Estimates for ideal, clean interfaces

Y(0001) on Al-ended AlB2(0001) (aluminium diboride structure)
functional: surrogate r2SCAN+rVV10
remark: this method has passed no lab check, and failed one on pairs that react
work of interfacial separation per unit area: 2.84 J m⁻²

orthorhombic Sc<sub>2</sub>S<sub>3</sub>(001) on a zinc-blende AlSb(110) substrate
functional: surrogate r2SCAN+rVV10
interface separation energy: 0.59 J m⁻²